Calculated results with some random noise added

When Al on the Si sublattice with the H_i defect as its nearest neighbour in α-quartz SiO2 is calculated with approximate HSE06 (remark: Al_Si–H_i(-2) is lower with its parts further apart), the complex binding energy with E_F at the conduction band's bottom is -1.38 eV.
We ran approximate r2SCAN on the P interstitial carrying total charge +5 in Sc2O3 (space group Ia-3) (bixbyite) (remark: r2SCAN's barrier changed by -0.66 eV from the smaller supercell to the larger, so it may not be converged in the cell's size) and found that its kinetic barrier to long-range diffusion (in all three dimensions) is 2.27 eV.
We ran approximate HSE06 on a complex of a C_O substitution and chlorine at an oxygen site in β-Ga2O3 and found that its neutral complex dissociation energy is 0.7 eV.
We ran approximate HSE06 on the O_C-F_i complex in 4H-SiC and found that its energy of the +1/0 transition above the valence band top is 3.13 eV.
When the nearest-neighbour configuration of one O atom in place of a host N atom and O at a site normally held by N in wurtzite GaN (space group P63mc) is calculated with approximate HSE06, the +2/0 charge-state transition energy above the VBM is 2.58 eV.
We ran approximate HSE06 on B on Si's site next to a vacancy of Si in silicon and found that its binding energy (positive if they attract) (B_Si(-1) + v_Si(+2) → B_Si–v_Si(+1)) is 0.65 eV.
When substitutional fluorine on the oxygen sublattice next to a vacancy on the hafnium site in hafnon (HfSiO4) is calculated with approximate HSE06 (remark: the host may rearrange around F_O–v_Hf(+1)), the binding energy of the complex formed via F_O(+1) + v_Hf(0) → F_O–v_Hf(+1) is 1.64 eV.
When the Cd_In-P_In pair in zinc-blende InP is calculated with approximate HSE06, the binding energy (positive if they attract) (Cd_In(-1) + P_In(0) → Cd_In–P_In(-1)) is 0.08 eV.
When Al on In's site next to N on O's site in cubic In2O3 is calculated with approximate HSE06, the defect-pair binding energy for Al_In(0) + N_O(+2) → Al_In–N_O(+2) is 0.83 eV.
When the Ca_Al-Cu_i pair in α-Al2O3 is calculated with approximate HSE06, the E(+1/0) − E_VBM is 3.01 eV.
We ran approximate HSE06 on a vacant Ga site and one S atom in place of a host As atom on neighbouring sites in In0.5Ga0.5As, with In and Ga in alternate (001) planes (the real alloy is mostly random) (remark: S_As–v_Ga(0) may not be converged; v_Ga can rearrange into a lower defect) and found that its binding energy for all-neutral constituents is 0.96 eV.
We ran approximate HSE06 on Sc on Hf's site next to Y on Hf's site in Hf0.5Zr0.5O2 in hafnia's polar orthorhombic form, with Hf and Zr in alternate (001) planes and found that its binding energy for Sc_Hf(-1) + Y_Hf(-1) → Sc_Hf–Y_Hf(-2) is -0.12 eV.
When As atom at an interstitial site [-1] in BeO (space group P63mc) (wurtzite) is calculated with approximate r2SCAN, the diffusion barrier (in all three dimensions) is 0.99 eV.
We ran approximate HSE06 on N occupying one O site paired with the Sc_Mg substitutional defect at nearest-neighbour distance in rock-salt MgO and found that its stabilization energy of the pair in N_O(+1) + Sc_Mg(+1) → N_O–Sc_Mg(+2) is -0.59 eV.
When a nearest-neighbor pair of substitutional N on the O sublattice and a N_O substitution in InGaZnO4 (space group P2/m) (an ordered alloy) is calculated with approximate HSE06, the transition level above valence band (-1/-2) is 2.36 eV.
We ran approximate HSE06 on F at a site normally held by O and one Al atom in place of a host La atom on neighbouring sites in hexagonal La2O3 (remark: a level of Al_La–F_O(-1) may be missing) and found that its binding energy (positive if they attract) (Fermi level at the conduction band's bottom) is -0.27 eV.
When one La atom in place of a host Hf atom adjacent to substitutional Sn on the Hf site in monoclinic HfO2 is calculated with approximate HSE06, the fixed-charge binding energy (q = -1) is 0.21 eV.
We ran approximate HSE06 on the Be_C-P_C complex in diamond and found that its pair binding energy for a Fermi level at the valence band's top is 1.6 eV.
When the N-on-O substitution and one In atom in place of a host Sn atom side by side in rutile SnO2 is calculated with approximate HSE06 (remark: In_Sn–N_O(+4) may not be converged), the E(+4/+3) − E_VBM is 1.43 eV.
When the Sr monovacancy and a single Sr vacancy on neighbouring sites in tetragonal SrTiO3 (space group I4/mcm) is calculated with approximate HSE06 (remark: sensitive to the host's soft mode; the perfect host can distort, which the reference lacks; the host may rearrange around v_Sr–v_Sr(-1); v_Sr–v_Sr(-4) may not be converged), the charge transition level (-1/-4) below the conduction band minimum is 2.85 eV.
When interstitial H as a nearest neighbour of Zn occupying one Cu site in Cu2O (space group Pn-3m) is calculated with approximate HSE06, the 0/-1 ionization level above the VBM is 2.53 eV.
When N at a site normally held by P immediately neighbouring a single Ga vacancy in zinc-blende GaP (space group F-43m) is calculated with approximate HSE06 (remark: N_P–v_Ga(+1) can rearrange into a lower defect; the host may rearrange around N_P–v_Ga(+1); N_P–v_Ga can rearrange into a lower defect; at or just beyond a band edge in HSE06), the location of ε(+1/0) above the valence band edge is 0.21 eV.
We ran approximate HSE06 on a nearest-neighbor pair of a vacancy on the Ge site and a Ge vacancy in germanium and found that its binding energy (positive if they attract) (Fermi level at mid-gap) is 1.4 eV.
We ran approximate r2SCAN on In in interstitial configuration in the +1 charge state in β-Si3N4 and found that its activation energy for migration (along [0 0 1]) is 0.07 eV.
When Si substituting Ge and migrating via a Ge vacancy with charge -4 in GeO2 (rutile) is calculated with approximate HSE06, the energy barrier for diffusion (excluding formation) (along [0 0 1]) is 2.41 eV.
We ran approximate HSE06 on Ta substituting for Zr next to a single N atom replacing O in monoclinic ZrO2 and found that its charge-conserving binding energy for N_O(-1) + Ta_Zr(0) → N_O–Ta_Zr(-1) is 0.49 eV.
When Ca at a site normally held by Al paired with a single S atom replacing N at nearest-neighbour distance in wurtzite AlN is calculated with approximate HSE06, the +2/+1 level below the conduction band minimum is 5.06 eV.
When Pt_Ru–V_Ru pair in Ru (space group P63/mmc) (hcp) is calculated with approximate r2SCAN, the migration barrier (within the (0 0 1) plane) is 2.7 eV.
When substitutional O on the Se site in the first coordination shell of the H interstitial in bulk 2H-WSe2 is calculated with approximate HSE06, the binding energy associated with O_Se(0) + H_i(+1) → O_Se–H_i(+1) is 0.42 eV.
We ran approximate r2SCAN on vacancy-assisted Sn on Rh sites (with V_Rh) in Rh (fcc) and found that its activation energy for migration (in all three dimensions) is 1.94 eV.
When the first-neighbour pair formed by the Mg-on-B substitution and a single N atom replacing B in h-BN (space group P63/mmc) is calculated with approximate HSE06, the ε(0/-1) above the valence band maximum is 3.14 eV.
We ran approximate HSE06 on migration of interstitial N in WS2 (space group P63/mmc) (bulk 2H, charge -1) and found that its migration barrier (within the (0 0 1) plane) is 2.65 eV.